{"formula": "amorphous Si0.8In0.2O1.9/4H-SiC interface", "xc": "ML-r²SCAN with hybrid band edges", "remark": "a learned potential made the glass; this method failed a lab check", "conduction-band offset ΔE_c (barrier for electrons) [eV]": 0.77}
{"formula": "LaOCl(001) on a Cu(111) substrate", "xc": "ML-r²SCAN+rVV10", "remark": "this method failed a lab check", "separation work [J/m^2]": 0.65}
{"formula": "BaAl4O7", "sg": "C2/c", "xc": "an ML model of a calculation of effective masses (r²SCAN on HSE06's structure, without spin-orbit coupling)", "mean hole effective mass m_h* [mₑ]": 2.19}
{"formula": "RbNa3(NO3)4", "sg": "No. 155", "xc": "ML-r²SCAN", "CBM effective mass [mₑ]": 2.8}
{"formula": "GaP0.125As0.875/In0.0625Al0.4375Ga0.5As0.1875P0.8125 heterojunction on a (001) GaAs substrate", "xc": "ML-HSE06+SOC", "remark": "this method failed a lab check", "barrier height for holes going from GaAs0.875P0.125 to In0.0625Al0.4375Ga0.5As0.1875P0.8125 [eV]": 0.47}
{"formula": "GaN/Mg0.25Cd0.25Zn0.5O heterojunction on a (0001) GaN substrate", "xc": "ML-HSE06+SOC", "remark": "this method failed a lab check", "barrier height for electrons going from GaN to Mg0.25Cd0.25Zn0.5O [eV]": -0.63}
{"formula": "Li3Nb3SO12", "sg": "No. 1", "xc": "ML-DD-r²SCANH with spin-orbit coupling", "predicted VBM–CBM gap [eV]": 5.09}
{"formula": "Ti2Nb2Cr8C3N3", "sg": "No. 65", "xc": "ML-r²SCAN", "modulus of rigidity (G) [GPa]": 161}
{"formula": "LaPa3Te3(Te2)3", "sg": "No. 2", "xc": "ML-HSE06", "predicted VBM–CBM gap [eV]": 0.94}
{"formula": "amorphous Zn55In18W17Ge10 oxide", "xc": "ML-r²SCAN with HSE06's shift", "remark": "a learned potential made the glass; this method failed a lab check", "predicted optical band gap (Tauc) [eV]": 3.47}
{"formula": "strontium cyanamide", "sg": "No. 140", "xc": "ML-HSEsol", "predicted VBM–CBM gap [eV]": 4.23}
{"formula": "Sr3Ag3Al", "sg": "C2/m", "xc": "ML-r²SCAN", "ħω_p [eV]": 2.82}
{"formula": "copper tungsten sulfide", "sg": "No. 121", "case": "substitutional tantalum on the tungsten site", "xc": "ML-HSE06", "remark": "further charges may be stable", "acceptor ionization energy (1-/0) [eV]": 0.49}
{"formula": "TmSn6Pd7", "sg": "P-6m2", "xc": "ML-r²SCAN", "modulus of rigidity (G) [GPa]": 38.1}
{"formula": "Cu13O7", "sg": "No. 2", "xc": "ML-r²SCAN+U", "ħω_p [eV]": 0.98}
{"formula": "Sc5Sn3As", "sg": "No. 193", "case": "(11-22) face", "xc": "ML-LDA", "workfunction [eV]": 3.99}
{"formula": "VIr3(110) on a Ru5Si3(010) substrate", "xc": "ML-r²SCAN+rVV10", "remark": "this method failed a lab check", "separation work [J/m^2]": 5.45}
{"formula": "H4Si3O4", "sg": "No. 4", "case": "(100) face", "xc": "ML-r²SCAN+rVV10", "ionization energy [eV]": 7.32}
{"formula": "MgNiPt2O6", "sg": "R3", "xc": "ML-r²SCAN+U", "B_0 [GPa]": 196}
{"formula": "HfTiNi2F12", "sg": "No. 19", "case": "(010) face, from the bulk band edges", "xc": "ML-r²SCAN", "ionization energy [eV]": 9.34}
{"formula": "Sr6Sn5As3P2", "sg": "No. 143", "xc": "ML-HSE06", "predicted VBM–CBM gap [eV]": 0.00}
{"formula": "BaBr2O6", "sg": "No. 63", "case": "(010) face, from the bulk band edges", "xc": "ML-r²SCAN", "ionization energy [eV]": 7.50}
{"formula": "AuTl2PSe4", "sg": "No. 121", "case": "(102) face, from the bulk band edges", "xc": "ML-r²SCAN", "ionization energy [eV]": 5.10}
{"formula": "amorphous In45Hf29Pb26 oxide", "xc": "ML-r²SCAN", "remark": "a learned potential made the glass", "ε_s": 19.4}